formula  symmetry  functional  predicted band gap E<sub>g</sub> [eV]
LiPb<sub>2</sub>P<sub>3</sub>O<sub>10</sub>  P2<sub>1</sub>/c  ML-HSE06  5.63